Estimated by a model fitted to DFT

## P-6m2 ZrTe(11-20) on I41md NbAs(101)
surrogate r²SCAN+rVV10 results
work of separation W$_{sep}$: 1.84 J m⁻²

## SrMoO$_4$(001) on Ba$_3$SiO$_5$(001)
surrogate r²SCAN+rVV10 results
work of separation W$_{sep}$: 0.71 J m⁻²

## Ir$_3$Si(101) on cubic ZrO$_2$(111)
surrogate r²SCAN+rVV10 results
remark: this method failed a lab check: work of separation
work of separation W$_{sep}$: 1.37 J m⁻²

## TiS$_3$(101) on RbCl(100)
surrogate r²SCAN+rVV10 results
work of separation W$_{sep}$: 0.21 J m⁻²

## Hf$_2$Te(100) on cubic ZrO$_2$(110)
surrogate r²SCAN+rVV10 results
remark: this method failed a lab check: work of separation
work of separation W$_{sep}$: 1.55 J m⁻²

## NdCd(110) on MgCu$_2$(100)
surrogate r²SCAN+rVV10 results
work of separation W$_{sep}$: 2.14 J m⁻²

## NdSb(100) on PbCl$_2$(001)
surrogate r²SCAN+rVV10 results
remark: this method failed a lab check: work of separation
work of separation W$_{sep}$: 0.42 J m⁻²

## Mg(0001) on Pt(111)
surrogate r²SCAN+rVV10 results
work of separation W$_{sep}$: 3.78 J m⁻²

## RuAl(111) on Pt(111)
surrogate r²SCAN+rVV10 results
work of separation W$_{sep}$: 4.72 J m⁻²

## Ta$_2$C(01-11) on RuSb$_2$(110)
surrogate r²SCAN+rVV10 results
remark: this method failed a lab check: work of separation
work of separation W$_{sep}$: 2.07 J m⁻²

## Cmce CoGe2(110) on R-3m RbDyO2(0001)
surrogate r²SCAN+rVV10 results
remark: this method failed a lab check: work of separation
work of separation W$_{sep}$: 0.45 J m⁻²

## cubic La(100) on SrTiN$_2$(001)
surrogate r²SCAN+rVV10 results
remark: this method failed a lab check: work of separation
work of separation W$_{sep}$: 1.47 J m⁻²

## LiGa(111) on SrMg$_2$Bi$_2$(10-11)
surrogate r²SCAN+rVV10 results
remark: this method failed a lab check: work of separation
work of separation W$_{sep}$: 0.66 J m⁻²

## ZnCr$_2$O$_4$(100) on Ba$_2$CaWO$_6$(110)
surrogate r²SCAN+rVV10 results
work of separation W$_{sep}$: 2.18 J m⁻²

## C2/m BaBiO3(10-1) on Pnma LaYO3(001)
surrogate r²SCAN+rVV10 results
work of separation W$_{sep}$: 2.13 J m⁻²

## Fe$_3$Al$_2$Si$_4$(010) on CaSO$_4$(001)
surrogate r²SCAN+rVV10 results
remark: this method failed a lab check: work of separation
work of separation W$_{sep}$: 0.57 J m⁻²

## Cu(100) on SiSe$_2$(110)
surrogate r²SCAN+rVV10 results
remark: this method failed a lab check: work of separation
work of separation W$_{sep}$: 0.59 J m⁻²

## Pb(001) deposited on S-terminated Ti$_2$SC(0001) (211 MAX structure)
surrogate r²SCAN+rVV10 results
remark: this method has passed no lab check, and failed one on pairs that react
work of separation W$_{sep}$: 0.95 J m⁻²

## ThTe(110) on Pd$_3$Te$_2$(010)
surrogate r²SCAN+rVV10 results
work of separation W$_{sep}$: 2.09 J m⁻²

## P63/mmc Ru(10-11) on P42/nmc HfO2(100)
surrogate r²SCAN+rVV10 results
remark: this method failed a lab check: work of separation
work of separation W$_{sep}$: 1.71 J m⁻²

## BiAlO$_3$(11-20) on RbIO$_3$(11-20)
surrogate r²SCAN+rVV10 results
work of separation W$_{sep}$: 0.88 J m⁻²

## Pm-3m SrMg(110) on Pnma Co2Si(101)
surrogate r²SCAN+rVV10 results
work of separation W$_{sep}$: 2.6 J m⁻²

## P4/mmm FeNi(100) on Fm-3m Ir(110)
surrogate r²SCAN+rVV10 results
work of separation W$_{sep}$: 4.95 J m⁻²

## Os(0001) on La2SiO5(100) (X1 oxyorthosilicate structure)
surrogate r²SCAN+rVV10 results
remark: this method failed a lab check: a work of adhesion's change between two substrates
work of separation W$_{sep}$: 1 J m⁻²

## hexagonal GaN(11-20) on Sr$_2$Si(001)
surrogate r²SCAN+rVV10 results
work of separation W$_{sep}$: 1.2 J m⁻²

## WC(11-20) on Ir(110)
surrogate r²SCAN+rVV10 results
work of separation W$_{sep}$: 5.84 J m⁻²

## ScBO$_3$(10-14) on MgWO$_4$(110)
surrogate r²SCAN+rVV10 results
work of separation W$_{sep}$: 1.68 J m⁻²

## WC(10-11) on SnSe$_2$(0001)
surrogate r²SCAN+rVV10 results
remark: this method failed a lab check: work of separation
work of separation W$_{sep}$: 2.49 J m⁻²

## Fd-3m YIr2(100) on P63mc ZnO(10-10)
surrogate r²SCAN+rVV10 results
remark: this method failed a lab check: work of separation
work of separation W$_{sep}$: 2.77 J m⁻²

## P63/mmc Tl(0001) on R-3m MgAl2Se4(0001)
surrogate r²SCAN+rVV10 results
remark: this method failed a lab check: work of separation
work of separation W$_{sep}$: 0.34 J m⁻²

## Zr$_5$Te$_4$(100) on Zn$_2$V$_2$O$_7$(021)
surrogate r²SCAN+rVV10 results
remark: this method failed a lab check: work of separation
work of separation W$_{sep}$: 1.27 J m⁻²

## Rh(100) on Nb$_5$Si$_3$(110)
surrogate r²SCAN+rVV10 results
work of separation W$_{sep}$: 5.32 J m⁻²